Estimates, from a fitted model

Columns: ML-estimated lattice constant [Å]; ML-estimated volume per atom [Å³]; ML-estimated highest phonon frequency [meV]; ML-estimated nanoindentation hardness [GPa]
LuNdO3 (space group Ia-3): 9.31, 14.9, 76.1, 8.7
Al12CCsEr6 (space group R-3): 8.83, 21, 55.7, 4.47
ErGePd2 (space group P63/mmc): 6.224, 17.6, 26.4, 4.03
Be4Br13Cs3Tm2 (space group Pn-3): 13.17, 32, 58.8, 1.18
Mg0.46Nd2Pt2.54 (space group P4/mbm): 8.25, 22, 26.8, 4.47